# Learned estimates of DFT results for real and hypothetical materials (not first-principles results)

According to ML-DFT (r2SCAN), the (132) surface of Na2MgGeTe4 (I-4) has an ionization potential (IP) of 5.3 eV.
At the ML-DFT (r2SCAN) level, the (110) surface of MnMoO4 (C2/m) shows an ionization potential (IP) of 5.5 eV.
According to ML-DFT (r2SCAN), the (10-10) surface of CaH2 (P-3m1) has an ionization potential (IP) of 4.0 eV.
At the ML-DFT (r2SCAN) level, F12 N1 Y3(211) (P4/ncc) shows an ionization potential (IP) of 8.5 eV.
At the ML-DFT (r2SCAN) level, F2 H1 Na1(100) (Pa-3) shows an ionization potential (IP) of 8.7 eV.
According to ML-r²SCAN+U, the (11-20) surface of Ni4SiO7 (P63) has an ionization potential (IP) of 6.1 eV.
According to ML-r²SCAN+rVV10, Ba1 Be1 Cl4(001) (P2_1/m) has an ionization potential (IP) of 7.8 eV.
According to ML-r²SCAN+U+rVV10, Cu1 Ni5 O6(021) (C2/m) has an ionization potential (IP) of 4.9 eV.